# Approximate values from a learned model for materials that may not exist

crystal & space group & case & functional & remark & result \\
\hline
VCeO4 & Cmcm & interstitial H & ML-HSE06 & further charges may be stable & transition level above valence band (+1/0) 1.32 eV \\
a-Al0.6B0.4O1.5/GaN heterojunction & - & - & ML-r²SCAN with hybrid band edges & a learned potential made the glass; this method failed a lab check & electron barrier 3.55 eV \\
Ba3MgSe2S3 (010) surface & P2_1, #4 & - & ML-r²SCAN+rVV10 & - & ionization energy 3.76 eV \\
amorphous Al0.9B0.1O1.5 on 4H-SiC & - & - & ML-r²SCAN with hybrid band edges & a learned potential made the glass; this method failed a lab check & electron barrier 1.11 eV \\